Machine-learning estimates:

With ML-r²SCAN+rVV10, we obtain for PdC₁₀N₂H₈I₂Cl₂ in P-1 a bulk modulus of 13.0 GPa.
With ML-r²SCAN+rVV10, we obtain for Pt₄Bi₃Sb in Fm-3m a bulk modulus of 127 GPa.